Within ML-r2SCAN+rVV10 with HSE06 band edges, a Nb vacancy defect in Cu3NbTe4 (space group P-43m) (in the growth environment that most promotes this defect) (remark: further charges may be stable) is found to have a formation energy for EF in the middle of the band gap of 1.6 eV.
Within ML-r2SCAN with HSE06 band edges, K on the Ba site in BaBi2B2O7 (space group R32) (in the growth environment that most promotes this defect) (remark: further charges may be stable) is found to have a formation energy for EF in the middle of the band gap of 0.4 eV.
Within ML-r2SCAN+rVV10 with HSE06 band edges, F on Te's site in Cu2CdSnTe4 (space group I-42m) (in the growth that favours it most) (remark: further charges may be stable) is found to have a formation energy for EF in the middle of the band gap of 1.7 eV.
Within ML-r2SCAN with HSE06 band edges, Mg vacancy in SrMg2S3 (space group P-3m1) (in the growth that favours it most) (remark: further charges may be stable) is found to have a formation energy for EF in the middle of the band gap of 0.3 eV.